Compound, Space group, Method, Result
HScSiO4, Pnma, "ML-r2SCAN, quasi-harmonic to first order", mean linear thermal expansion coefficient at 300 K from r2SCAN 5.8 10⁻⁶/K
Ag₄Mn₆Ca₃P₁₂, "P1̄, No. 2", "ML-r2SCAN, quasi-harmonic to first order", mean linear thermal expansion coefficient at 300 K from r2SCAN 14.5 10⁻⁶/K
VBiSr₂O₆, "Cmc2₁, No. 36", ML-r2SCAN, mean linear CTE at 300 K 10.9 10⁻⁶/K
Tl2Zn2Ag4Sn2S9, P-1, "ML-r2SCAN+rVV10, quasi-harmonic to first order", mean linear thermal expansion coefficient at 300 K from r2SCAN 15.5 10⁻⁶/K
P5S8, C2/m, "ML-r2SCAN, quasi-harmonic to first order", mean linear thermal expansion coefficient at 300 K from r2SCAN 20.1 10⁻⁶/K
Ta2AlC, P63/mmc, ML-r2SCAN, mean linear CTE at 300 K 6.1 10⁻⁶/K
Ni₂Rh₂MgY, "Imm2, No. 44", "ML-r2SCAN, quasi-harmonic to first order", mean linear thermal expansion coefficient at 300 K from r2SCAN 10.3 10⁻⁶/K
GaWSi₄, "P4/mmm, No. 123", "ML-r2SCAN, quasi-harmonic to first order", mean linear thermal expansion coefficient at 300 K from r2SCAN 8.2 10⁻⁶/K
Mn₃Nb₄, "Cm, No. 8", "ML-r2SCAN+rVV10, quasi-harmonic to first order", mean linear thermal expansion coefficient at 300 K from r2SCAN 7.9 10⁻⁶/K
NbMgB₄, "P3̄m1, No. 164", "ML-r2SCAN, quasi-harmonic to first order", mean linear thermal expansion coefficient at 300 K from r2SCAN 6.8 10⁻⁶/K
Be₂B₅C₅, "P2₁/m, No. 11", "ML-r2SCAN, quasi-harmonic to first order", mean linear thermal expansion coefficient at 300 K from r2SCAN 3.9 10⁻⁶/K
CaGeO₄H₂, "I4̄3m, No. 217", ML-r2SCAN, mean linear CTE at 300 K 11.7 10⁻⁶/K
Sc₂CdS₄ thiospinel, -, "ML-r2SCAN, quasi-harmonic to first order", mean linear thermal expansion coefficient at 300 K from r2SCAN 7.4 10⁻⁶/K
Sc₂Hf₃Si₄, "C2/m, No. 12", "ML-r2SCAN, quasi-harmonic to first order", mean linear thermal expansion coefficient at 300 K from r2SCAN 8.0 10⁻⁶/K
Al₂BaO₄, "Pnma, No. 62", "ML-r2SCAN, quasi-harmonic to first order", mean linear thermal expansion coefficient at 300 K from r2SCAN 9.9 10⁻⁶/K
BiAg₂SbSe₄, "Imma, No. 74", ML-r2SCAN, mean linear CTE at 300 K 21.6 10⁻⁶/K
Ga₃Ag, "P4₂/mnm, No. 136", ML-r2SCAN, mean linear CTE at 300 K 21.6 10⁻⁶/K
IrRhNbTa, "I4̄m2, No. 119", "ML-r2SCAN, quasi-harmonic to first order", mean linear thermal expansion coefficient at 300 K from r2SCAN 6.9 10⁻⁶/K
NbHfBiO₆, "P4₂nm, No. 102", "ML-r2SCAN, quasi-harmonic to first order", mean linear thermal expansion coefficient at 300 K from r2SCAN 4.6 10⁻⁶/K
ZnSbFrS4, C2, "ML-r2SCAN, quasi-harmonic to first order", mean linear thermal expansion coefficient at 300 K from r2SCAN 21.7 10⁻⁶/K
Zr₃GeO₈, "Immm, No. 71", "ML-r2SCAN, quasi-harmonic to first order", mean linear thermal expansion coefficient at 300 K from r2SCAN 6.3 10⁻⁶/K
Zn₃Ni, "P4₂/mnm, No. 136", ML-r2SCAN, mean linear CTE at 300 K 16.1 10⁻⁶/K
BeCaSi, "P4/nmm, No. 129", "ML-r2SCAN, quasi-harmonic to first order", mean linear thermal expansion coefficient at 300 K from r2SCAN 13.4 10⁻⁶/K
TiSi, "Pnma, No. 62", ML-r2SCAN, mean linear CTE at 300 K 8.1 10⁻⁶/K